According to ML-r2SCAN+rVV10, amorphous SiO₂-ZnO (50 mol% ZnO, balance SiO₂) (remark: a learned potential made the glass) has an average bond distance of 1.805 Å.

According to ML-r2SCAN+rVV10 shifted to the HSE06 gap, C₆H₁₅BrN₂O [P2₁] has a theoretical maximum power conversion efficiency of a 0.5 μm thick solar cell from direct absorption of 0.0 %.

At the ML-r2SCAN+U level, Al₃LaMn₄O₁₀ [Pm] shows a C12 of 106 GPa.

According to ML-r2SCAN+rVV10, KNaZnF₄ [P2₁/m] has a cohesive energy Ec of 3.85 eV/atom.

According to ML-r²SCAN, Fe₃Rh₇P₆ [R3̄m] has an E(lowest non-FM order) − E(FM) of -32 meV per magnetic atom.

According to ML-r2SCAN + SOC, Rb2SnI5Cl [I4mm] has a VB spin splitting of 0.06 meV.

According to ML-r²SCAN, ordered Hf₀.₅Zr₀.₅Pd₃ [P6₃/mmc] has a transverse sound velocity of 2.70 km s⁻¹.

According to ML-r²SCAN, Ca₄Pd₈P₇ [P2₁/m] has a C13 of 89 GPa.

At the ML-r²SCAN level, Sr2PtTe [Fm-3m] (at 300 K) shows a frequency at 90% cumulative lattice thermal conductivity of 111 cm⁻¹.

At the ML-r2SCAN+rVV10 level, C₂₄Cl₂₆Co [P1̄] shows a universal anisotropy index A^U of 1.48.

According to ML-r²SCAN, Sr₆HfO₈ [Fm3̄m] has a speed of longitudinal sound waves of 5.69 km s⁻¹.

According to ML-r2SCAN+rVV10 with HSE06 band edges, cubic TiN(100)/cubic CaO(100), lattice match 2 (remark: this method failed a lab check) has a ΦBp of 3.61 eV.

At the ML-r²SCAN level, B₄CuGa₅ [P4/mmm] shows a bare conduction-electron plasma energy Ep of 6.65 eV.

At the ML-r2SCAN+rVV10 with HSE06 band edges level, P_{Te} in NaIn₃P₂Te₂ [P4̄m2] (remark: further charges may be stable) shows a (+1/0) donor level below the conduction band of 0.98 eV.

According to ML-r²SCAN, Mg₃ZnTi₄O₁₂ [R3] has a cohesive energy Ec of 6.07 eV/atom.

At the ML-r2SCAN+rVV10 level, Rb₂NbGa₂S₆ [Fmm2] shows an energy offset of the second conduction band from the first of 0.12 eV.

At the ML-r2SCAN+rVV10 with HSE06 band edges level, interstitial Sc in ScPO3S [P-1] (in the growth that favours it most) (remark: further charges may be stable) shows a formation energy E_f of the defect with charge +2 for a Fermi level at the top of the valence band of 0.48 eV.

At the ML-r²SCAN level, Ca3Zr8HgIrRh3 [P4/nmm] shows a magnetic polarization J of 0.027 T.

At the ML-r²SCAN level, Sc₂Ag₂O₂TeS [P4mm] shows a ⟨ωph⟩ of 221 cm⁻¹.

At the ML-r2SCAN+rVV10 shifted to the HSE06 gap level, KIrHCl6 [Pm] shows a photon energy at which the direct absorption coefficient reaches 1 μm⁻¹ of 1.32 eV.

At the ML-r2SCAN+U level, Sr₂VO(PO₄)₂ [C2/c] shows a DOS effective mass md* of the conduction band of 9.7 m0.

According to ML-r2SCAN+rVV10, ZnScGaO4 [P4322] has an estimated band gap including spin-orbit coupling of 3.40 eV.

At the ML-r2SCAN+U shifted to the HSE06 gap level, TbBO₃ [Pnma] shows a refractive index at 589 nm of 1.84.

According to ML-r2SCAN+rVV10, NaYbS₂ [R3̄m] has a Young's modulus of 80 GPa.

According to ML-r²SCAN, Ba₂BiAlSe₅ [Pnma] has a highest zone-center longitudinal optical phonon frequency of 404 cm⁻¹.

According to ML-r2SCAN+U, Zn3Mn2SnO9 [P63/mmc] (at 300 K) has a κ_lat of 7.1 W/m·K.

At the ML-r²SCAN level, IrZn₃ [P4/nmm] shows an ε″ (interband, 3 eV) of 12.6.

At the ML-r²SCAN level, Ba₂AgGa₄Al₃ [P4̄m2] shows a lowest bare plasma energy over all polarisations of 2.84 eV.

According to ML-r2SCAN+rVV10 shifted to the HSE06 gap, ZnScSbSe₃ [Pna2₁] has a photon energy at which the direct absorption coefficient reaches 10 μm⁻¹ of 2.12 eV.

At the ML-r²SCAN level, Li₄CaNb₃Zn₈Ga₃ [P4/mmm] shows a cohesive energy Ec of 2.78 eV/atom.

According to ML-r2SCAN, against HSE06's band edges, Rh_{Ga} in Ga₂O₃ [C2/m] has a depth ΔE of the deepest defect level from the closer of Ec and Ev of 1.48 eV.

At the ML-r²SCAN level, Sc₃Ni₃Zn₈ [Immm] shows a −Re(ε)/Im(ε) at a wavelength of 633 nm of 0.55.